{"formula": "In0.0625Al0.125Ga0.8125As/In0.5625Ga0.4375P on GaAs(110)", "xc": "ML-HSE06+SOC", "remark": "this method failed a lab check", "VBO (In0.0625Al0.125Ga0.8125As relative to In0.5625Ga0.4375P) [eV]": 0.40}
{"formula": "MgTe/Hg0.5Mg0.5Te heterostructure, coherently strained to (110)-oriented CdTe", "xc": "ML-HSE06+SOC", "remark": "this method failed a lab check", "VBO (MgTe relative to Hg0.5Mg0.5Te) [eV]": -0.62}
{"formula": "Hg0.6875Mg0.3125Te/In0.875Al0.125Sb heterostructure, coherently strained to (001)-oriented ZnSe", "xc": "ML-HSE06+SOC", "remark": "this method failed a lab check", "VBO (Hg0.6875Mg0.3125Te relative to In0.875Al0.125Sb) [eV]": -0.57}
{"formula": "In0.1875Al0.125Ga0.6875As/GaP heterostructure, coherently strained to (001)-oriented In0.1875Ga0.8125P", "xc": "ML-HSE06+SOC", "remark": "this method failed a lab check", "VBO (In0.1875Al0.125Ga0.6875As relative to GaP) [eV]": 0.57}
{"formula": "CdTe/CdSe0.0625Te0.9375 on In0.125Al0.875Sb(001)", "xc": "ML-HSE06+SOC", "remark": "this method failed a lab check", "VBO (CdTe relative to CdSe0.0625Te0.9375) [eV]": 0.03}
{"formula": "Al0.1875Ga0.8125As0.875P0.125/In0.125Ga0.875As0.6875Sb0.3125 heterostructure, coherently strained to (110)-oriented Al0.1875Ga0.8125P", "xc": "ML-HSE06+SOC", "remark": "this method failed a lab check", "VBO (Al0.1875Ga0.8125As0.875P0.125 relative to In0.125Ga0.875As0.6875Sb0.3125) [eV]": -0.77}
{"formula": "AlSb/In0.4375Al0.5625As0.5Sb0.5 heterostructure, coherently strained to (001)-oriented Al0.875Ga0.125Sb", "xc": "ML-HSE06+SOC", "remark": "this method failed a lab check", "VBO (AlSb relative to In0.4375Al0.5625As0.5Sb0.5) [eV]": 0.04}
{"formula": "In0.1875Ga0.8125N/Al0.125Ga0.875N heterostructure, coherently strained to (0001)-oriented Al0.3125Ga0.6875N", "xc": "ML-HSE06+SOC", "remark": "this method failed a lab check", "VBO (In0.1875Ga0.8125N relative to Al0.125Ga0.875N) [eV]": 0.35}
{"formula": "GaSb/In0.375Al0.625As0.5Sb0.5 heterostructure, coherently strained to (001)-oriented In0.125Ga0.875Sb", "xc": "ML-HSE06+SOC", "remark": "this method failed a lab check", "VBO (GaSb relative to In0.375Al0.625As0.5Sb0.5) [eV]": 0.49}
{"formula": "GaP0.375Sb0.625/In0.5625Al0.4375As0.3125P0.6875 on AlP0.8125Sb0.1875(001)", "xc": "ML-HSE06+SOC", "remark": "this method failed a lab check", "VBO (GaP0.375Sb0.625 relative to In0.5625Al0.4375As0.3125P0.6875) [eV]": 1.11}
{"formula": "In0.125Ga0.875P/Al0.9375Ga0.0625As0.375P0.625 heterostructure, coherently strained to (001)-oriented GaAs", "xc": "ML-HSE06+SOC", "remark": "this method failed a lab check", "VBO (In0.125Ga0.875P relative to Al0.9375Ga0.0625As0.375P0.625) [eV]": 0.39}
{"formula": "In0.4375Al0.5625As/InAs heterostructure, coherently strained to (110)-oriented GaSb", "xc": "ML-HSE06+SOC", "remark": "this method failed a lab check", "VBO (In0.4375Al0.5625As relative to InAs) [eV]": -0.12}
{"formula": "In0.4375Ga0.5625As/Zn0.875Mg0.125Se heterostructure, coherently strained to (001)-oriented ZnSe", "xc": "ML-HSE06+SOC", "remark": "this method failed a lab check", "VBO (In0.4375Ga0.5625As relative to Zn0.875Mg0.125Se) [eV]": 1.17}
{"formula": "Si0.78125Ge0.21875/Ge heterostructure, coherently strained to (001)-oriented Si", "xc": "ML-HSE06+SOC", "remark": "this method failed a lab check", "VBO (Si0.78125Ge0.21875 relative to Ge) [eV]": -0.84}
{"formula": "MgS0.75Te0.25/Zn0.6875Cd0.3125Se0.8125Te0.1875 on GaAs(001)", "xc": "ML-HSE06+SOC", "remark": "this method failed a lab check", "VBO (MgS0.75Te0.25 relative to Zn0.6875Cd0.3125Se0.8125Te0.1875) [eV]": -0.59}
{"formula": "Zn0.0625Cd0.9375Se/Al0.5Ga0.5As0.875Sb0.125 heterostructure, coherently strained to (001)-oriented InP", "xc": "ML-HSE06+SOC", "remark": "this method failed a lab check", "VBO (Zn0.0625Cd0.9375Se relative to Al0.5Ga0.5As0.875Sb0.125) [eV]": -0.79}
{"formula": "In0.8125Al0.1875As/Hg0.375Zn0.625Te heterostructure, coherently strained to (001)-oriented GaSb", "xc": "ML-HSE06+SOC", "remark": "this method failed a lab check", "VBO (In0.8125Al0.1875As relative to Hg0.375Zn0.625Te) [eV]": -0.25}
{"formula": "Si0.40625Ge0.5Sn0.09375/Si0.4375Ge0.5625 heterostructure, coherently strained to (001)-oriented Si0.5Ge0.5", "xc": "ML-HSE06+SOC", "remark": "this method failed a lab check", "VBO (Si0.40625Ge0.5Sn0.09375 relative to Si0.4375Ge0.5625) [eV]": 0.27}
{"formula": "In0.4375Ga0.5625Sb/Cd0.875Mg0.125Te on CdTe(001)", "xc": "ML-HSE06+SOC", "remark": "this method failed a lab check", "VBO (In0.4375Ga0.5625Sb relative to Cd0.875Mg0.125Te) [eV]": 0.85}
{"formula": "MgSe/ZnS0.1875Te0.8125 heterostructure, coherently strained to (110)-oriented Cd0.5Mg0.5Se", "xc": "ML-HSE06+SOC", "remark": "this method failed a lab check", "VBO (MgSe relative to ZnS0.1875Te0.8125) [eV]": -1.66}
{"formula": "Cd0.8125Mg0.1875Se0.375Te0.625/CdSe on InSb(110)", "xc": "ML-HSE06+SOC", "remark": "this method failed a lab check", "VBO (Cd0.8125Mg0.1875Se0.375Te0.625 relative to CdSe) [eV]": 0.24}
{"formula": "Ge0.9375Sn0.0625/Al0.6875Ga0.3125P0.875Sb0.125 on Si0.78125Ge0.21875(001)", "xc": "ML-HSE06+SOC", "remark": "this method failed a lab check", "VBO (Ge0.9375Sn0.0625 relative to Al0.6875Ga0.3125P0.875Sb0.125) [eV]": 1.30}
{"formula": "In0.1875Al0.8125P/Al0.25Ga0.75P heterostructure, coherently strained to (001)-oriented AlAs", "xc": "ML-HSE06+SOC", "remark": "this method failed a lab check", "VBO (In0.1875Al0.8125P relative to Al0.25Ga0.75P) [eV]": -0.40}
{"formula": "Mg0.25Zn0.75O/Al0.3125Ga0.6875N heterostructure, coherently strained to (0001)-oriented In0.0625Al0.9375N", "xc": "ML-HSE06+SOC", "remark": "this method failed a lab check", "VBO (Mg0.25Zn0.75O relative to Al0.3125Ga0.6875N) [eV]": 0.13}
{"formula": "In0.875Ga0.125As/CdS on InAs(001)", "xc": "ML-HSE06+SOC", "remark": "this method failed a lab check", "VBO (In0.875Ga0.125As relative to CdS) [eV]": 1.16}
{"formula": "Zn0.5625Cd0.4375Se/Si0.1875Ge0.8125 heterostructure, coherently strained to (001)-oriented InP", "xc": "ML-HSE06+SOC", "remark": "this method failed a lab check", "VBO (Zn0.5625Cd0.4375Se relative to Si0.1875Ge0.8125) [eV]": -1.37}
{"formula": "AlAs0.25P0.75/In0.5Al0.5As0.3125P0.6875 heterostructure, coherently strained to (110)-oriented GaAs", "xc": "ML-HSE06+SOC", "remark": "this method failed a lab check", "VBO (AlAs0.25P0.75 relative to In0.5Al0.5As0.3125P0.6875) [eV]": -0.32}
{"formula": "In0.25Ga0.75As0.1875P0.8125/InP heterostructure, coherently strained to (001)-oriented GaAs", "xc": "ML-HSE06+SOC", "remark": "this method failed a lab check", "VBO (In0.25Ga0.75As0.1875P0.8125 relative to InP) [eV]": -0.03}
{"formula": "In0.4375Ga0.5625P0.875Sb0.125/Al0.375Ga0.625P0.6875Sb0.3125 heterostructure, coherently strained to (001)-oriented In0.0625Al0.9375P", "xc": "ML-HSE06+SOC", "remark": "this method failed a lab check", "VBO (In0.4375Ga0.5625P0.875Sb0.125 relative to Al0.375Ga0.625P0.6875Sb0.3125) [eV]": -0.13}
{"formula": "In0.1875Al0.125Ga0.6875As/AlAs0.75P0.25 heterostructure, coherently strained to (110)-oriented InP", "xc": "ML-HSE06+SOC", "remark": "this method failed a lab check", "VBO (In0.1875Al0.125Ga0.6875As relative to AlAs0.75P0.25) [eV]": 0.48}
{"formula": "Si0.96875Sn0.03125/Ge0.96875Sn0.03125 heterostructure, coherently strained to (110)-oriented Si", "xc": "ML-HSE06+SOC", "remark": "this method failed a lab check", "VBO (Si0.96875Sn0.03125 relative to Ge0.96875Sn0.03125) [eV]": -1.02}
{"formula": "GaSb/Hg0.6875Cd0.3125Se heterostructure, coherently strained to (001)-oriented GaSb", "xc": "ML-HSE06+SOC", "remark": "this method failed a lab check", "VBO (GaSb relative to Hg0.6875Cd0.3125Se) [eV]": 0.78}